tetragonal zirconium monosulfide (001) contact to monoclinic aluminum niobate (110)
functional: ML-r2SCAN+rVV10 with HSE06 band edges
remark: this method failed a lab check
electron barrier height: 0.59 eV

cubic vanadium dihydride (111)/cubic scandium trialuminide (100), lattice match 2
functional: ML-r2SCAN+rVV10
remark: this method failed a lab check
work per unit area to separate the interface into two free surfaces: 2.11 J/m²

amorphous Hf0.13Ge0.35Se0.34S0.18
functional: ML-r2SCAN+rVV10
remark: a learned potential made the glass
E-modulus: 34.0 GPa

LiFeBr4 (I-4)
functional: ML-r2SCAN+U+rVV10
hole effective mass: 4.2 m0

rhombohedral Au2SrSe2O2 (R32, No. 155)
functional: ML-r2SCANh
high-frequency relative permittivity: 6.64

PdTe2P4 (C2/m)
functional: ML-DFT-r2SCAN
bulk modulus: 33.2 GPa

BaSr2CaSe4 (P2/m)
functional: ML-r2SCAN and r2SCAN+rVV10
static ε_r: 11.4

monoclinic PbCo2Si (P21/c, No. 14)
functional: ML-DFT-r2SCAN
estimated E_gap: 0.00 eV